Machine-learning estimates, not calculations

{"formula": "GeO2", "sg": "P42/mnm", "case": "substitutional Be on the Ge sublattice diffusing with a Ge vacancy with charge -6, rutile", "xc": "ML-r2SCAN", "migration barrier [eV]": 2.27}
{"formula": "SiC", "case": "Mn_C-V_C pair with charge -2, 4H", "xc": "ML-predicted r2SCAN", "migration barrier [eV]": 3.97}
{"formula": "α-Al2O3", "case": "Sr_Al–V_Al complex, q = -4", "xc": "ML-estimated r2SCAN", "migration enthalpy [eV]": 2.75}
{"formula": "monoclinic HfO₂", "case": "diffusion of interstitial vanadium, q=+5", "xc": "ML-predicted r2SCAN meta-GGA", "migration barrier [eV]": 2.17}